Neural-network predictions (not simulated directly):

Q: What does an ML model of a dielectric-dependent hybrid + SOC give for a NaTaO3/BaZr0.75Ge0.25O3 heterostructure grown on K0.5Ag0.5TaO3(001) (remark: this method failed a lab check)?
A: The electron barrier from the first layer into the second is 1.26 eV.

Q: What does an ML model of a dielectric-dependent hybrid + SOC give for a β-Al1.5In0.25Ga0.25O3/β-(Al0.375Ga0.625)2O3 heterostructure grown on β-Al1.5In0.5O3(010) (remark: this method failed a lab check)?
A: The electron barrier from the first layer into the second is -0.18 eV.

Task: estimate the ML model of a dielectric-dependent hybrid + SOC result for a β-Al1.5In0.25Ga0.25O3/β-AlGaO3 heterostructure grown on β-AlIn0.25Ga0.75O3(001) (remark: this method failed a lab check).
Answer: electron barrier from the first layer into the second 0.04 eV

Q: What does an ML model of a dielectric-dependent hybrid + SOC give for NaTa0.25Sb0.75O3/BaSn0.25Ti0.75O3 on PbSnO3(001) (remark: this method failed a lab check)?
A: The electron barrier from the first layer into the second is 0.43 eV.

Task: estimate the ML model of a dielectric-dependent hybrid + SOC result for a β-Al0.75In0.25GaO3/β-(Al0.25Ga0.75)2O3 heterostructure grown on β-Al1.25In0.5Ga0.25O3(001) (remark: this method failed a lab check).
Answer: electron barrier from the first layer into the second -0.07 eV

Q: What does an ML model of a dielectric-dependent hybrid + SOC give for a β-AlGaO3/β-Al0.75In0.5Ga0.75O3 heterostructure grown on β-Ga2O3(010) (remark: this method failed a lab check)?
A: The electron barrier from the first layer into the second is -1.14 eV.

Q: What does an ML model of a dielectric-dependent hybrid + SOC give for a β-(Al0.375Ga0.625)2O3/β-(Al0.75In0.25)2O3 heterostructure grown on β-Ga2O3(010) (remark: this method failed a lab check)?
A: The electron barrier from the first layer into the second is 0.03 eV.

Task: estimate the ML model of a dielectric-dependent hybrid + SOC result for a KTa0.5Nb0.5O3/Sr0.5Pb0.5Zr0.75Ti0.25O3 heterostructure grown on SrHfO3(001) (remark: this method failed a lab check).
Answer: electron barrier from the first layer into the second 1.06 eV

Task: estimate the ML model of a dielectric-dependent hybrid + SOC result for LaSc0.5Lu0.5O3/PbZr0.5Hf0.5O3 on KNbO3(001) (remark: this method failed a lab check).
Answer: electron barrier from the first layer into the second -2.90 eV

Q: What does an ML model of a dielectric-dependent hybrid + SOC give for CaTiO3/BiAl0.25Sc0.75O3 on PrScO3(001) (remark: this method failed a lab check)?
A: The electron barrier from the first layer into the second is 0.40 eV.

Q: What does an ML model of a dielectric-dependent hybrid + SOC give for an AgSbO3/SrHfO3 heterostructure grown on PrScO3(001) (remark: this method failed a lab check)?
A: The electron barrier from the first layer into the second is 3.95 eV.

Task: estimate the ML model of a dielectric-dependent hybrid + SOC result for a β-(Al0.625Ga0.375)2O3/β-(Al0.375Ga0.625)2O3 heterostructure grown on β-Al1.5In0.25Ga0.25O3(001) (remark: this method failed a lab check).
Answer: electron barrier from the first layer into the second -0.50 eV

Task: estimate the ML model of a dielectric-dependent hybrid + SOC result for a KNbO3/SrZr0.5Hf0.5O3 heterostructure grown on KTa0.75Nb0.25O3(001) (remark: this method failed a lab check).
Answer: electron barrier from the first layer into the second 2.81 eV

Q: What does an ML model of a dielectric-dependent hybrid + SOC give for a PbSnO3/K0.5Ag0.5NbO3 heterostructure grown on PbZr0.75Ti0.25O3(001) (remark: this method failed a lab check)?
A: The electron barrier from the first layer into the second is -0.54 eV.

Task: estimate the ML model of a dielectric-dependent hybrid + SOC result for an YGa0.25Lu0.75O3/BiIn0.5Y0.5O3 heterostructure grown on YGa0.25Lu0.75O3(001) (remark: this method failed a lab check).
Answer: electron barrier from the first layer into the second -1.62 eV

Q: What does an ML model of a dielectric-dependent hybrid + SOC give for a BiScO3/KNbO3 heterostructure grown on AgTaO3(001) (remark: this method failed a lab check)?
A: The electron barrier from the first layer into the second is -1.43 eV.

Task: estimate the ML model of a dielectric-dependent hybrid + SOC result for a Sr0.5Ca0.5HfO3/AgNbO3 heterostructure grown on KTaO3(001) (remark: this method failed a lab check).
Answer: electron barrier from the first layer into the second -3.01 eV

Task: estimate the ML model of a dielectric-dependent hybrid + SOC result for a BiAlO3/YAlO3 heterostructure grown on LaGaO3(001) (remark: this method failed a lab check).
Answer: electron barrier from the first layer into the second 3.31 eV

Task: estimate the ML model of a dielectric-dependent hybrid + SOC result for a NaTaO3/BaHf0.25Ge0.75O3 heterostructure grown on CaZr0.5Ge0.5O3(001) (remark: this method failed a lab check).
Answer: electron barrier from the first layer into the second -0.24 eV

Q: What does an ML model of a dielectric-dependent hybrid + SOC give for a β-Al1.25In0.5Ga0.25O3/β-Al0.25In0.25Ga1.5O3 heterostructure grown on β-Al0.75In0.25GaO3(010) (remark: this method failed a lab check)?
A: The electron barrier from the first layer into the second is -0.41 eV.

Task: estimate the ML model of a dielectric-dependent hybrid + SOC result for a β-(Al0.375Ga0.625)2O3/β-(Al0.75Ga0.25)2O3 heterostructure grown on β-In0.25Ga1.75O3(−201) (remark: this method failed a lab check).
Answer: electron barrier from the first layer into the second 0.61 eV

Q: What does an ML model of a dielectric-dependent hybrid + SOC give for AgNbO3/BaSn0.5Ti0.5O3 on AgTa0.25Nb0.75O3(001) (remark: this method failed a lab check)?
A: The electron barrier from the first layer into the second is 1.82 eV.

Q: What does an ML model of a dielectric-dependent hybrid + SOC give for β-Al1.5In0.25Ga0.25O3/β-Bi0.5Y1.5O3 on β-Ga2O3(−201) (remark: this method failed a lab check)?
A: The electron barrier from the first layer into the second is -0.39 eV.

Q: What does an ML model of a dielectric-dependent hybrid + SOC give for AgNbO3/SrHf0.25Sn0.75O3 on SrTiO3(001) (remark: this method failed a lab check)?
A: The electron barrier from the first layer into the second is 2.03 eV.

Task: estimate the ML model of a dielectric-dependent hybrid + SOC result for a PbHf0.25Ti0.75O3/KTaO3 heterostructure grown on KTaO3(001) (remark: this method failed a lab check).
Answer: electron barrier from the first layer into the second 0.24 eV

Q: What does an ML model of a dielectric-dependent hybrid + SOC give for a La0.5Y0.5Al0.5Ga0.5O3/SrSnO3 heterostructure grown on SrTiO3(001) (remark: this method failed a lab check)?
A: The electron barrier from the first layer into the second is -2.72 eV.

Task: estimate the ML model of a dielectric-dependent hybrid + SOC result for a β-Al1.25In0.25Ga0.5O3/β-(Al0.375Ga0.625)2O3 heterostructure grown on β-Al0.25In0.25Ga1.5O3(−201) (remark: this method failed a lab check).
Answer: electron barrier from the first layer into the second -0.23 eV

Task: estimate the ML model of a dielectric-dependent hybrid + SOC result for a SrSnO3/YInO3 heterostructure grown on K0.5Ag0.5Ta0.25Sb0.75O3(001) (remark: this method failed a lab check).
Answer: electron barrier from the first layer into the second 1.20 eV

Task: estimate the ML model of a dielectric-dependent hybrid + SOC result for β-Al1.5Ga0.5O3/β-AlGaO3 on β-Al0.75In0.25GaO3(001) (remark: this method failed a lab check).
Answer: electron barrier from the first layer into the second -0.38 eV

Task: estimate the ML model of a dielectric-dependent hybrid + SOC result for SrHfO3/BaSnO3 on KTaO3(001) (remark: this method failed a lab check).
Answer: electron barrier from the first layer into the second -2.93 eV

Q: What does an ML model of a dielectric-dependent hybrid + SOC give for a KNbO3/AgNbO3 heterostructure grown on KNbO3(001) (remark: this method failed a lab check)?
A: The electron barrier from the first layer into the second is 0.01 eV.

Q: What does an ML model of a dielectric-dependent hybrid + SOC give for a PbSn0.5Ti0.5O3/Ba0.5Sr0.5Zr0.5Ge0.5O3 heterostructure grown on PbSn0.5Ti0.5O3(001) (remark: this method failed a lab check)?
A: The electron barrier from the first layer into the second is 2.04 eV.